junction between AlAs₁₋ₓPₓ (x = 0.75) and In₀.₃₇₅Al₀.₁₂₅Ga₀.₅As, (001) orientation, at the in-plane lattice constant of GaAs / ML-HSE06 + spin-orbit coupling (remark: this method failed a lab check) / conduction-band offset (In₀.₃₇₅Al₀.₁₂₅Ga₀.₅As minus AlAs₀.₂₅P₀.₇₅) 0.07 eV
trigonal CoO₆TeY (space group No. 149), at a temperature of 300 K / ML-r2SCAN+U / lattice thermal conductivity κl in the absence of isotopic disorder 15.6 W/mK
glassy Hf₂₄.₈La₁₅.₂O₃₄.₈N₂₅.₂ / ML-r2SCAN+rVV10 (remark: a learned potential made the glass) / ρ 8.28 g cm⁻³
hexagonal indium(III) arsenide (space group No. 186), Hᵢ / an ML model of the study of a defect (r2SCAN+rVV10, against HSE06's band edges) (remark: further charges may be stable) / E_f(defect) at EF = (EV + EC)/2 for the most favorable chemical potentials 1.57 eV
monoclinic BiBrHfO₃ (space group No. 12), (001) slab / ML-r2SCAN+rVV10 / ionization energy 7.15 eV
Rb4CaBr6 (space group R-3c) / ML-r2SCAN+rVV10 / effective mass of holes 9.4 m_0
glassy Nb₁₅.₄Si₁₀Ta₆.₇O₅₂.₉N₁₄.₉ / ML-r2SCAN with HSE06's shift (remark: a learned potential made the glass; this method failed a lab check) / estimated Tauc gap 3.55 eV
Sn(IO3)4 (space group P-1), N on O's site / ML-DFT-HSE06 (remark: further charges may be stable) / ε(0/−1) − Ev 1.81 eV
orthorhombic CaCu₂MgSe₄ (space group No. 31) / ML-DFT-r2SCAN / G 9.5 GPa
glassy yttrium silicon oxide (Y₀.₅₁Si₀.₄₉O₁.₇₄₅) / ML-DFT-r2SCAN (remark: a learned potential made the glass) / estimated electronic band gap taking tail states into account 4.62 eV
CsHgF₃(110)/FeGa₃(101) interface / ML-r2SCAN+rVV10 with HSE06 band edges / valence-band offset (CsHgF₃ minus FeGa₃) -1.62 eV
orthorhombic O₅RaTi₂ (space group No. 62), Oᵢ / ML-r2SCAN with HSE06 band edges (remark: further charges may be stable) / ε(+1/0) − Ev 1.21 eV
Au(111)/KF(100) / ML-r2SCAN+rVV10 (remark: this method failed a lab check) / W_sep 0.36 J m⁻²
Ibam SiS2(010) on I-42d SiO2(110) / ML-r2SCAN+rVV10 (remark: this method failed a lab check) / W_sep 0.65 J m⁻²
cubic Al₄Rh₆Sb₅Ti₅ (space group No. 216), Ti–Rh antisite pair, charge: 0 / ML-DFT-r2SCAN / ΔE for site exchange of a nearby atom pair 1.56 eV
cubic CdNi₃ (space group No. 221), (310) slab / ML-DFT-r2SCAN / vacuum work function 4.34 eV